| Formula | Functional | Remark | Elastic modulus (E) [GPa] |
|---|---|---|---|
| 66.3GeO2·16.3La2O3·17.4ZrO2 glass | ML-r2SCAN+rVV10 | a learned potential made the glass | 80 |
| 81.1SiO2·10.3Al2O3·4Ta2O5·4.6TiO2 glass | ML-r2SCAN+rVV10 | a learned potential made the glass | 70 |